Estimates for ideal, clean interfaces

surrogate r2SCAN+rVV10 predicts that TiTe2(0001) with a Ti(10-10) overlayer has a work of separation W_sep of 2.13 J m⁻².
surrogate r2SCAN+rVV10 gives Fm-3m Ag(100) on P3121 GeO2(10-10) (remark: this method failed a lab check: work of separation) a work of separation W_sep of 1.8 J m⁻².
surrogate r2SCAN+rVV10 gives Im-3m Nb(110) on P63/mmc MoSe2(0001) (remark: this method failed a lab check: work of separation) a work of separation W_sep of 1.55 J m⁻².
surrogate r2SCAN+rVV10 predicts that PtSi(100) with an Ag3Sn(001) overlayer has a work of separation W_sep of 1.99 J m⁻².
surrogate r2SCAN+rVV10 gives Pm-3m ScPt3(100) on Fm-3m ScSe(100) a work of separation W_sep of 3.17 J m⁻².
surrogate r2SCAN+rVV10 gives YPtSb(100) with a Cu(111) overlayer (remark: this method failed a lab check: work of separation) a work of separation W_sep of 2.06 J m⁻².
surrogate r2SCAN+rVV10 gives LaH2(111) with a RuO2(101) overlayer a work of separation W_sep of 3.79 J m⁻².
surrogate r2SCAN+rVV10 gives Fm-3m NdSb(100) on R-3m NaLuS2(0001) (remark: this method failed a lab check: work of separation) a work of separation W_sep of 0.37 J m⁻².
surrogate r2SCAN+rVV10 gives the KCl(110)–Os(0001) interface (remark: this method failed a lab check: a work of adhesion's change between two substrates) a work of separation W_sep of 0.58 J m⁻².
surrogate r2SCAN+rVV10 gives Ba2CaWO6(001) with a Cu2CdGeTe4(001) overlayer a work of separation W_sep of 1.01 J m⁻².
surrogate r2SCAN+rVV10 predicts that I4/mmm WSi2(101) on P6/mmm SrPd5(10-10) has a work of separation W_sep of 3.96 J m⁻².
surrogate r2SCAN+rVV10 gives HfSi(110) with a PdCu3(100) overlayer a work of separation W_sep of 3.36 J m⁻².